Estimates for ideal, clean interfaces

We ran ML-estimated r2SCAN+rVV10 on TiAl(101) on TaN(10−10) (tungsten carbide structure) (remark: this method has passed no lab check, and failed one on pairs that react) and found that its work of separation is 3.05 J/m².

We ran ML-estimated r2SCAN+rVV10 on a film of fcc Cu(100) on cubic HfRu(110) and found that its work of separation is 3.67 J/m².

When a film of CsCl-type YbIn(110) on hexagonal HfB₂(112̄0) is calculated with ML-estimated r2SCAN+rVV10, the work of separation is 2.82 J/m².

We ran ML-estimated r2SCAN+rVV10 on a film of trigonal SiO₂(101̄0) on orthorhombic Sr₂Ge(100) and found that its work of separation is 2.44 J/m².

When a film of bcc Ra(110) on tetragonal BaWO₄(112) is calculated with ML-estimated r2SCAN+rVV10 (remark: this method failed a lab check: work of separation), the work of separation is 0.64 J/m².

When ilmenite-structured MgTiO₃(0001) covered by Ca(001) is calculated with ML-estimated r2SCAN+rVV10 (remark: this method failed a lab check: a work of adhesion's change between two substrates), the work of separation is 1.63 J/m².

When Fm-3m Rh2P(110) on R3c BiAlO3(11-20) is calculated with ML-estimated r2SCAN+rVV10 (remark: this method failed a lab check: work of separation), the work of separation is 1.54 J/m².

When a film of trigonal SnSe₂(0001) on marcasite-type OsSb₂(010) is calculated with ML-estimated r2SCAN+rVV10, the work of separation is 0.32 J/m².

We ran ML-estimated r2SCAN+rVV10 on a film of orthorhombic TiSi(001) on hexagonal Tc(0001) and found that its work of separation is 4.33 J/m².

We ran ML-estimated r2SCAN+rVV10 on a film of tetragonal HfH₂(101) on trigonal GeO₂(101̄0) (remark: this method failed a lab check: work of separation) and found that its work of separation is 3.13 J/m².

When Si-ended 312 MAX-structured Ti₃SiC₂(0001) covered by Na(110) is calculated with ML-estimated r2SCAN+rVV10 (remark: this method has passed no lab check, and failed one on pairs that react), the work of separation is 1.37 J/m².

When a film of rock-salt TbAs(100) on cubic YPd₃(100) is calculated with ML-estimated r2SCAN+rVV10, the work of separation is 2.75 J/m².

We ran ML-estimated r2SCAN+rVV10 on a film of rosiaite-type PbSb₂O₆(112̄0) on cubic LaAlO₃(110) and found that its work of separation is 2.4 J/m².

We ran ML-estimated r2SCAN+rVV10 on Fm-3m Cu(110) on P42/mnm Bi2MgO6(101) (remark: this method failed a lab check: work of separation) and found that its work of separation is 3.2 J/m².

We ran ML-estimated r2SCAN+rVV10 on a film of hexagonal AlB₂(0001) on hcp Tl(0001) and found that its work of separation is 1.09 J/m².

We ran ML-estimated r2SCAN+rVV10 on a film of CsCl-type PrHg(111) on pyrite-type PdSb₂(111) and found that its work of separation is 2.65 J/m².

When a film of C15 YNi₂(100) on PbFCl-type BaHBr(001) is calculated with ML-estimated r2SCAN+rVV10 (remark: this method failed a lab check: work of separation), the work of separation is 0.55 J/m².

We ran ML-estimated r2SCAN+rVV10 on a film of cubic HfN(100) on cubic Mg₃NF₃(100) (remark: this method failed a lab check: work of separation) and found that its work of separation is 0.85 J/m².

We ran ML-estimated r2SCAN+rVV10 on a film of Td-WTe₂(001) on hexagonal Nb₂AlC(101̄0) and found that its work of separation is 0.89 J/m².

We ran ML-estimated r2SCAN+rVV10 on a film of tetragonal Ba₄Sb₂O(101) on cubic Ar(111) and found that its work of separation is 0.13 J/m².

When a film of tetragonal Ba₂Nb₅O₉(001) on cubic ThN(100) is calculated with ML-estimated r2SCAN+rVV10, the work of separation is 1.89 J/m².

When a film of hexagonal Hf(101̄1) on hexagonal Sc₂O₂S(0001) is calculated with ML-estimated r2SCAN+rVV10 (remark: this method failed a lab check: work of separation), the work of separation is 2.08 J/m².

We ran ML-estimated r2SCAN+rVV10 on a film of cubic C(111) on monoclinic PbTi₃O₇(001) and found that its work of separation is 2.19 J/m².

We ran ML-estimated r2SCAN+rVV10 on I4/m Nb5Te4(100) on Fm-3m SrF2(111) (remark: this method failed a lab check: work of separation) and found that its work of separation is 0.16 J/m².

When a film of bcc Ta(110) on orthorhombic Sr₂Sn(001) is calculated with ML-estimated r2SCAN+rVV10 (remark: this method failed a lab check: work of separation), the work of separation is 1.75 J/m².

We ran ML-estimated r2SCAN+rVV10 on a film of β-Mn-type Mo₃Al₂C(100) on orthorhombic Mo₂C(111) and found that its work of separation is 5.23 J/m².

When a film of tetragonal AlInAs₂(001) [zincblende (100)] on orthorhombic CaZrO₃(010) is calculated with ML-estimated r2SCAN+rVV10, the work of separation is 1.22 J/m².

We ran ML-estimated r2SCAN+rVV10 on a film of cubic MgAu(111) on hexagonal Cd(101̄0) and found that its work of separation is 1.65 J/m².

We ran ML-estimated r2SCAN+rVV10 on I-43m Pd16S7(110) on P4/mmm CoPt(100) and found that its work of separation is 3.31 J/m².

When β-NaFeO2-structured MgSiN₂(100) covered by Cu₃Au(111) is calculated with ML-estimated r2SCAN+rVV10 (remark: this method failed its lab check), the work of separation is 1.72 J/m².

We ran ML-estimated r2SCAN+rVV10 on a film of orthorhombic YF₃(101) on chalcopyrite CaGeN₂(110) and found that its work of separation is 0.92 J/m².

We ran ML-estimated r2SCAN+rVV10 on a film of trigonal Ti₆O(0001) on fcc Ni(111) and found that its work of separation is 5.47 J/m².